Estimated by a model fitted to DFT

Within ML-predicted r2SCAN+rVV10, 1T-PtTe2 (0001) on a tetragonal Ba2OTe (001) substrate (remark: this method failed a lab check: work of separation) is found to have an interfacial work of separation of 0.41 J m-2.